Q: What does ML-r2SCAN+rVV10 shifted to the HSE06 gap give for Tl$_2$MnICl$_3$ (space group R$\bar{3}$, rhombohedral)?
A: The onset of direct absorption at 10 per μm is 4.29 eV.

Q: What does ML-r2SCAN+rVV10 give for Pu$_2$Ti$_2$O$_5$Te$_2$ (space group I4/mmm, tetragonal)?
A: The elastic constant (C33) is 70 GPa.

Q: What does ML-r2SCAN+U shifted to the HSE06 gap give for Zr$_2$MnO$_4$ (space group Imma, orthorhombic)?
A: The birefringence at long wavelengths is 0.197.

Task: estimate the ML-DFT-r2SCAN result for calcium pyrovanadate (space group C2/c, monoclinic).
Answer: elastic constant (C11) 114 GPa